MgCaZr$_{2}$O$_{6}$ (space group P1); ML-r²SCAN; shear modulus G: 75 GPa
La$_{4}$IrZn (space group F$\bar{4}$3m); ML-r²SCAN; shear modulus G: 17.2 GPa
Tl$_{2}$Ti$_{2}$GaB$_{5}$ (space group P$\bar{3}$m1); ML-r²SCAN; shear modulus G: 51 GPa
SrRhCuIn (space group R3m); ML-r²SCAN; shear modulus G: 23.9 GPa
RhPtAgIn (space group F-43m); ML-r²SCAN; shear modulus G: 51 GPa
Rh$_{2}$ZrGa (space group Fm$\bar{3}$m); ML-GGA-PBEsol; shear modulus G: 34.9 GPa
Ca$_{4}$Ga$_{4}$Ti$_{4}$Ta$_{3}$NbO$_{28}$ (space group P2/m); ML-r²SCAN; shear modulus G: 92 GPa
MgScNiTeF$_{11}$ (space group Cm); ML-r2SCAN+U; shear modulus G: 27.9 GPa
Ga$_{6}$InSn (space group I4/mmm); ML-r²SCAN; shear modulus G: 12.5 GPa
InTa$_{2}$MoN$_{4}$ (space group P2$_{1}$/m); ML-r²SCAN; shear modulus G: 93 GPa
KAsSeO6 (space group P312); ML-r²SCAN; shear modulus G: 36.9 GPa
Ca$_{7}$HgO$_{8}$ (space group Cm); ML-r²SCAN; shear modulus G: 59 GPa